Compound & Symmetry & Functional & Highest polar LO phonon frequency [cm-1] \\
\hline
Li$_{2}$MgO$_{4}$Si & Pmn2$_{1}$ & ML-r2SCAN & 1022 \\